To the reader: each result here is what a machine-learned model estimates the named functional would give, not a calculation or measurement. Some random noise has been added.

With exchange and correlation described by ML-r2SCAN+rVV10, the relaxed adhesion energy (work per area to split the interface, minimized over which surface keeps the impurity) for Cu(111) on rutile-type TiO2(110) with C at an areal density of 5.2 nm^-2 trapped beneath the film (remark: this method failed a lab check: a work of adhesion's change between two substrates) is 1.40 J/m².
ML-r2SCAN | Pt at an interstitial site at the interface that Si(001) forms with BaGe (relaxed from COD 2311050) (remark: an idealized interface) | segregation energy (energy change on moving the dopant from inside the semiconductor to its most stable interface site) | -2.6 eV
With the ML-HSE06 functional, the defect-pair binding energy (all species neutral, positive for attraction) for a single Co interstitial paired with one W atom in an interstitial position at nearest-neighbour distance in SiGe works out to 1.05 eV.
In this work, the best-site segregation energy (interface minus semiconductor interior) for the O_i defect at the interface of amorphous Ga0.9Al0.1O1.5 on Si(001) (remark: an idealized interface; a learned potential made the glass) at the ML-r2SCAN level is about -1.4 eV.
For Sb at a site normally held by Si at the interface of Si(110) with an overlayer of Sc2Pt (relaxed from COD 2106085) (remark: an idealized interface), ML-r2SCAN gives the bulk-to-interface transfer energy (dopant energy at the best interface site minus that in the semiconductor) as -1.07 eV.
For the defect in Ge made by adding an extra Hf atom between lattice sites to the dopant-decorated vacancy N4V (remark: all defects neutral), the incremental interstitial binding energy expected from ML-HSE06 is about 3.7 eV.
ML-r2SCAN+rVV10 | Ru(0001) on HfO2(001) (baddeleyite structure) with Zr at a coverage of 1/3 ML trapped beneath the film (remark: this method failed a lab check: a work of adhesion's change between two substrates) | work of separation after relaxation | 2.51 J/m²
Method: ML-r2SCAN+rVV10; property: relaxed separation energy per unit area; structure: an interface holding 1/4 ML of C between Al(111) and MgB-ended MgB2(10-14) (aluminium diboride structure) (remark: this method has passed no lab check, and failed one on pairs that react); value: about 2.22 J/m2.
For the dopant segregation energy for the Ge-on-Si substitution at the buried interface of amorphous Sc0.6La0.4O1.5-covered Si(001) (remark: an idealized interface; a learned potential made the glass), the ML-r2SCAN value is about 0.1 eV.
Entry for the Al-on-Si substitution placed at the Mo3Ge-on-Si(111) interface (remark: an idealized interface): ML-r2SCAN bulk-to-interface transfer energy (dopant energy at the best interface site minus that in the semiconductor) = -1.1 eV.
According to ML-r2SCAN+rVV10, the relaxed work of separation (cost per unit area of detaching the film, with the impurity on the more favourable face) for Cr(110) bonded to NiGe(210) (MnP structure) with H at an areal density of 11.0 nm^-2 in between (remark: this method has passed no lab check, and failed one on pairs that react) equals about 1.8 J/m2.
Applied to Ge containing Fe occupying one Ge site and interstitial Mn as nearest neighbours (remark: all defects neutral), ML-HSE06 gives the defect-pair binding energy as 2.1 eV.
The table lists the ML-r2SCAN segregation energy per atom (most stable interface position minus a position inside the semiconductor) for Zn substituting for Si at the boundary between Si(001) and a film of amorphous Al0.6Ti0.4O1.7 (remark: an idealized interface; a learned potential made the glass) as 0.2 eV.
Checked the ML-HSE06 pair binding strength (energy by which the neutral pair lies below its separate neutral constituents) for Mg occupying one W site paired with the Te-on-Se substitution at nearest-neighbour distance in bulk 2H-WSe2 and got about 0.51 eV.
This section concerns a complex of an extra Na atom on the monolayer and the Co-on-Te substitution at nearest-neighbour separation in monolayer MoTe2, whose neutral binding energy (referenced to the two isolated neutral defects, positive if pairing is favoured) in ML-HSE06 is 1.7 eV.
If you need the interfacial dopant segregation energy for the S_Si substitutional defect at the interface between Sc5Si3 (Mn5Si3 type) and SiGe(001) (remark: an idealized interface), ML-r2SCAN gives -4.05 eV.
Here the pair binding energy for a single C atom replacing O next to a single Nb interstitial in ZrO2 (remark: all defects neutral) is given by ML-HSE06 as about 5.1 eV.
